## La5GeS5 (C2/m)
ML-GGA-PBEsol results
room-temperature resistivity: 38 uOhm cm

## CrSe (P63/mmc)
ML-GGA-PBEsol results
room-temperature resistivity: 50 uOhm cm

## La6Fe5SiC8 (C2/m)
ML-r²SCAN results
room-temperature resistivity: 128 uOhm cm

## ordered Cs0.5K3.5Au (Fmmm)
ML-r²SCAN results
room-temperature resistivity: 19 uOhm cm

## Ru2SnSi (Fm-3m)
ML-GGA-PBEsol results
room-temperature resistivity: 9 uOhm cm

## TiTaMn4 (Pm)
ML-r²SCAN results
room-temperature resistivity: 85 uOhm cm

## Fe3RhC (Pm-3m)
ML-GGA-PBEsol results
room-temperature resistivity: 40 uOhm cm

## Hf3Be4C5 (R-3m)
ML-r²SCAN results
room-temperature resistivity: 16 uOhm cm

## Co4AlSn3 (Im-3m)
ML-GGA-PBEsol results
room-temperature resistivity: 15 uOhm cm

## Sc2MnC3 (Pbam)
ML-r²SCAN results
room-temperature resistivity: 64 uOhm cm

## Y2MgAl8Ag (P-62m)
ML-GGA-PBEsol results
room-temperature resistivity: 22 uOhm cm

## Ca2Mg3Ag4 (Cmce)
ML-GGA-PBEsol results
room-temperature resistivity: 14 uOhm cm

## DyAl2 (P6/mmm)
ML-r²SCAN results
room-temperature resistivity: 21 uOhm cm

## Y7Ti4N12 (P3)
ML-r²SCAN results
room-temperature resistivity: 115 uOhm cm

## Ti6Ru7Be (R-3)
ML-PBEsol + SOC results
room-temperature resistivity: 13 uOhm cm

## LuZn2Fe4Ni2Pt (Cmmm)
ML-GGA-PBEsol results
room-temperature resistivity: 16 uOhm cm